These calculated values have been blurred a little, so none is exact

Task: estimate the approximate HSE06 hybrid DFT result for the Ga-Ge pair (Ga$_{\mathrm{Zr}}$–Ge$_{\mathrm{Zr}}$) in monoclinic ZrO$_{2}$ (P2$_{1}$/c) (remark: the host may rearrange around Ga_Zr–Ge_Zr(+2); the host may rearrange around Ga_Zr(+1)).
Answer: E$_{b}$ (Ga$_{\mathrm{Zr}}$[+1] + Ge$_{\mathrm{Zr}}$[+1] ⇌ (Ga$_{\mathrm{Zr}}$–Ge$_{\mathrm{Zr}}$)[+2], energy released on pairing) 0.59 eV

Task: estimate the approximate HSE06 hybrid DFT result for La on Al's site next to Zr on Al's site in α-Al2O3 (R-3c).
Answer: E$_{b}$ (La$_{\mathrm{Al}}$[+1] + Zr$_{\mathrm{Al}}$[+1] ⇌ (La$_{\mathrm{Al}}$–Zr$_{\mathrm{Al}}$)[+2], energy released on pairing) 0.42 eV